Estimated by a model fitted to DFT

[surrogate r²SCAN+rVV10] Im3̄m Ir₃Ge₇(100)/P4/mmm Ba₂Nb₅O₉(001) interface: work of separation = 1.4 J/m^2
[surrogate r²SCAN+rVV10] C2/m Ga4GeO8(20-1) on Pnma GeSe(100): work of separation = 0.3 J/m^2
[surrogate r²SCAN+rVV10] F4̄3m AlSb(110)/Pnma GaO₂H(100) interface: work of separation = 0.8 J/m^2
[surrogate r²SCAN+rVV10] Cmcm TaB(010)/Fm3̄m KCl(110) interface (remark: this method failed a lab check: work of separation): work of separation = 0.6 J/m^2
[surrogate r²SCAN+rVV10] Pbam Ru₅Si₃(010)/Cmcm ScGe₂(010) interface: work of separation = 3.8 J/m^2
[surrogate r²SCAN+rVV10] F-43m YNiBi(110) on Fm-3m KH(110): work of separation = 0.8 J/m^2
[surrogate r²SCAN+rVV10] Pm-3m TmMg(100) on Fm-3m BaSe(100) (remark: this method failed a lab check: work of separation): work of separation = 0.9 J/m^2
[surrogate r²SCAN+rVV10] Pm-3m ZrRu(110) on P63/m LaBr3(10-10) (remark: this method failed a lab check: work of separation): work of separation = 0.7 J/m^2